Machine-learning estimates, not calculations

## wurtzite gallium nitride in P63mc, defect pair of iron incorporated on the gallium sublattice and vanadium in an interstitial position
estimated HSE06 results
binding energy Eb (Fe_Ga× + vanadium_i•• ⇌ (Fe_Ga-vanadium_i)••, positive = bound): 1.04 eV

## quartz (SiO2) in P3221, vacancy on the O sublattice and F at an interstitial site on neighbouring sites
surrogate HSE06 results
energy lowering upon pairing, v_O(+2) + F_i(-1) → v_O–F_i(+1): 4.79 eV

## bixbyite In2O3, complex of Br occupying one O site and As substituting for O at nearest-neighbour separation
ML-estimated HSE06 results
neutral binding energy: 1.29 eV

## silicon, Ni at an interstitial site immediately neighbouring S on the Si sublattice
surrogate HSE06 results
association energy for S_Si(+1) + Ni_i(0) → S_Si–Ni_i(+1): 0.2 eV

## bixbyite Y2O3, O monovacancy next to In at a site normally held by Y
surrogate HSE06 results
binding energy (Fermi level at the conduction band's bottom): 0.87 eV

## zircon, ZrSiO4, one Mn atom in an interstitial position adjacent to substitutional Sn on the Si site
ML-predicted HSE06 results
complex binding energy, Sn_Si(0) + Mn_i(0) → Sn_Si–Mn_i(0): 0.49 eV

## hexagonal La2O3, C on O's site next to Ta on La's site
ML-estimated HSE06 results
binding energy with pair and constituents neutral: 4.09 eV

## orthorhombic Si2N2O, first-neighbour pair formed by one Sc atom in place of a host Si atom and a single H interstitial
surrogate HSE06 results
neutral complex dissociation energy: 5.02 eV

## polar orthorhombic HfO2 in Pca21, Sc on Hf's site next to Si on O's site
ML-HSE06 results
association energy for Sc_Hf(-1) + Si_O(+6) → Sc_Hf–Si_O(+5): 1.77 eV

## rhombohedral LaAlO3, complex of the Sr_La substitutional defect and B at a site normally held by Al at nearest-neighbour separation
surrogate HSE06 results
binding energy, neutral complex from neutral partners: 0.6 eV

## monoclinic ZrO2, aluminum in place of one zirconium atom paired with rhenium replacing a zirconium atom
surrogate HSE06 results
binding energy of the +3 complex: 0.36 eV

## ceria (CeO2) in Fm-3m, extra H atom between lattice sites directly beside one Fe atom in an interstitial position
surrogate HSE06 results
binding energy of the +5 complex: -0.2 eV